Machine-learning estimates for known or invented materials

When AlMnGd₃S₇ [No. 173] is calculated with ML-r2SCAN+rVV10, the E_form is -1.96 eV per atom.

We ran ML-r²SCAN on Ba7ZnIr8F48 [P21] and found that its E_form is -2.64 eV per atom.

We ran ML-r2SCAN+rVV10 on CsAsSeS₅ [No. 160] and found that its bulk elastic modulus is 13.7 GPa.

When S on the Mg site (S_Mg) in ordered Mg₀.₈Zn₀.₂S [No. 160] (in the growth that favours it most) is calculated with ML-r2SCAN with HSE06 band edges (remark: further charges may be stable), the formation energy for EF in the middle of the band gap is 2.11 eV.

We ran ML-r²SCAN on an Ir₂Zn₂Si(101) slab [No. 15] and found that its r2SCAN-calculated oxygen adsorption energy ΔE_O is -0.13 eV.

We ran ML-r2SCAN+rVV10 on a TiAl (101)/MoO₂ (100) (tugarinovite structure) stack (remark: this method failed a lab check) and found that its interfacial cleavage energy is 2.78 J m-2.

We ran ML-r²SCAN on crystalline Mo3WC4 on amorphous Al2O3 (remark: a learned potential made the glass) and found that its unrelaxed interfacial separation energy per unit area is 0.88 J m-2.

When Ru₈PdFe₁₆Hf₅ [No. 156] is calculated with ML-r²SCAN, the bulk elastic modulus is 188 GPa.

When non-crystalline 39.4Y₂O₃·54SiO₂·6.6P₂O₅ is calculated with ML-r²SCAN (remark: a learned potential made the glass), the static relative permittivity is 11.2.

When GaAs (110) with a WSi₂ overlayer is calculated with ML-r²SCAN, the interface energy per unit area is 1.95 J m-2.

We ran ML-r2SCAN with HSE06 band edges on Ga₂AsSb (110) with a RuAl overlayer (remark: this method failed a lab check) and found that its Schottky barrier height for electrons is 0.17 eV.

When Sc₆Rb₂Se₆Te₃ [No. 162] is calculated with ML-r²SCAN, the bulk elastic modulus is 39.9 GPa.

We ran ML-r2SCAN+rVV10 with HSE06 band edges on tetragonal BaSrTi₂O₆ (100) [perovskite (110)] on hexagonal WS₂ (0001) and found that its valence band lineup (BaSrTi₂O₆ measured from WS₂) is -1.73 eV.

We ran ML-HSE on Zn₂SrF₁₀ [No. 7] and found that its estimated band-gap energy is 2.22 eV.

When the hexagonal ScB₂ (101̄1)/ferroelectric orthorhombic HfO₂ (110) interface is calculated with ML-r2SCAN+rVV10 (remark: this method failed a lab check), the work of separation (WoS) is 2.12 J m-2.

We ran ML-r2SCAN+rVV10 with HSE06 band edges on anti-Ruddlesden-Popper Ca₄P₂O (001) on tetragonal Cu₂WS₄ (001) and found that its valence band lineup (Ca₄P₂O measured from Cu₂WS₄) is 1.54 eV.

We ran ML-r²SCAN on Zn₂Ti₄O [No. 12] and found that its bulk elastic modulus is 140 GPa.

When a-HfO₂ with a Mo₃Ta overlayer is calculated with ML-r²SCAN (remark: a learned potential made the glass; this method failed a lab check), the gate electrode EWF is 3.82 eV.

We ran ML-r²SCAN on HfZr2Rh3 [Immm] and found that its bulk elastic modulus is 175 GPa.

When LiZnAlF6 [P21/c] is calculated with ML-r²SCAN, the me* is 0.61 m_0.

When Sn₂AuNiBa [No. 129] is calculated with ML-r²SCAN, the shear modulus μ is 29.8 GPa.

We ran ML-r2SCAN+rVV10 with HSE06 band edges on Fm-3m TaC(100) on P63/mmc Zr2N2S(0001) (remark: this method failed a lab check) and found that its Schottky barrier height for electrons is -0.04 eV.

We ran ML-RPBE on a Ga₅V₃Ti₃(310) slab [No. 12] and found that its *OH adsorption energy ΔE from RPBE is -1.73 eV.

We ran ML-r2SCAN with HSE06 band edges on InGaAs₂ (001) with a ZrAg overlayer (remark: this method failed a lab check) and found that its Schottky barrier height for electrons is -0.21 eV.

We ran ML-r²SCAN on ZrBe₈Cu₃Si₃Rh₂ [No. 35] and found that its E_form is -0.39 eV per atom.

We ran ML-r²SCAN on RhCuSrF₆ [No. 180] and found that its me* is 6.1 m_0.

When MgAuK₂ [No. 63] is calculated with ML-r²SCAN, the shear modulus μ is 5.9 GPa.

When an Ag₂Y₂Ge₃(130) slab [No. 63] is calculated with ML-r²SCAN, the work function is 3.98 eV.

When diamond (001) with a Ti₃Pt₅ overlayer is calculated with ML-r2SCAN with HSE06 band edges (remark: this method failed a lab check), the Schottky barrier height for electrons is 4.04 eV.

We ran ML-r2SCAN+U+rVV10 on NiZnTi₄Se₅O₅ [No. 69] and found that its shear modulus μ is 34.9 GPa.

When Al₂MgSiP₄ [No. 82] (temperature: 300) is calculated with ML-r2SCAN+rVV10, the Tr(κL)/3 of the isotopically pure material at room temperature (BTE, r2SCAN functional) is 40 W/m·K.

When amorphous Ti0.8Dy0.2O1.9 on GaP is calculated with ML-r2SCAN with hybrid band edges (remark: a learned potential made the glass; this method failed a lab check; 4f levels left out), the conduction band lineup (Ti₀.₈Dy₀.₂O₁.₉ measured from GaP) is 0.25 eV.